Surrogate-model predictions for known or invented materials (not first-principles results).

Within ML-DFT (r2SCAN), Ta5Te4RuSe4 (space group P2/m) is found to have a predicted bandgap of 0.00 eV.
the diamond(001)–NbH2 interface was studied in ML-DFT (r2SCAN), where its interfacial energy γ equals 3.58 J/m^2.
V2Ca2P6S19 (space group P-1) was studied in ML-hybrid DFT (HSE06), where its predicted bandgap equals 2.40 eV.
Within ML-HSE06 + spin-orbit coupling, the GaSb–Al0.4375Ga0.5625As0.125Sb0.875 heterointerface on a (110) GaSb substrate (remark: this method failed a lab check) is found to have a CBM of Al0.4375Ga0.5625As0.125Sb0.875 relative to GaSb of 0.22 eV.
Within ML-DFT (r2SCAN), PdTiCu (space group P4/mmm) is found to have an ωp of 3.80 eV.
NaRu(HPO4)F (space group P21/c) was studied in ML-r²SCAN+rVV10, where its formation energy equals -1.94 eV/atom.
MnY4Ra2B2O12 (space group Cm) was studied in ML-r²SCAN+U, where its formation energy equals -3.35 eV/atom.
a Sm2O2S(01-11)/AlF3(0001) stack was studied in ML-r²SCAN+rVV10 (remark: this method failed a lab check), where its ideal work of separation (W_sep) equals 1.11 J/m^2.